Crystal & Theory & Remark & Result \\
\hline
CoSi$_2$/ZnO(10-10) & ML-r2SCAN with HSE06 band edges & this method failed a lab check & Φ$_{Bn}$ -0.15 eV \\
In0.5625Al0.125Ga0.3125As/InP on InP(110) & ML-HSE06+SOC & this method failed a lab check & valence band offset E$_v$(In$_{0.5625}$Al$_{0.125}$Ga$_{0.3125}$As) − E$_v$(InP) 0.40 eV \\